Estimated by a model fitted to DFT

Co (P63/mmc), I migration by the vacancy mechanism, hcp, on Co's site, paired with a vacancy of Co by ML-estimated r²SCAN → migration barrier 0.97 eV
O₂Si (P3₂21, trigonal), interstitial Nb diffusion, α-quartz, +5 charge state by surrogate r²SCAN → migration barrier 1.26 eV
OSn (P4/nmm, tetragonal), interstitial Ge diffusion, tetragonal, neutral by ML-predicted r²SCAN → migration barrier 0.83 eV
CSi (P6₃mc, hexagonal), vacancy-assisted diffusion of substitutional As on C sites, 4H, +1 charge state by estimated HSE06 → migration barrier 4.27 eV
AlN (P63mc), Lu migration by the vacancy mechanism, wurtzite, on Al's site, paired with a vacancy of Al, charge -3 by ML-r²SCAN → migration barrier 2.75 eV
FOY (R3̄m, rhombohedral), interstitial S diffusion, rhombohedral, neutral by ML-r²SCAN → migration barrier 1.05 eV
O₂Zr (P4₂/nmc, tetragonal), interstitial S diffusion, tetragonal, +2 charge state by surrogate HSE06 → migration barrier 1.41 eV
Si3N4 (P63/m), Ga migration by the interstitial mechanism, β-phase, charge -1 by ML-r²SCAN → migration barrier 0.22 eV
GeO₂ (P3₁21, trigonal), interstitial Cr diffusion, α-quartz, neutral by surrogate HSE06 → migration barrier 1.11 eV
SeZn (F4̄3m, cubic), interstitial Fe diffusion, zinc-blende, +3 charge state by estimated r²SCAN → migration barrier 0.82 eV
Si (Fd3̄m, cubic), vacancy-assisted diffusion of substitutional Sc on Si sites, diamond-cubic, -2 charge state by estimated r²SCAN → migration barrier 2.06 eV
GaP (F4̄3m, cubic), interstitial C diffusion, zinc-blende, -2 charge state by surrogate r²SCAN → migration barrier 1.09 eV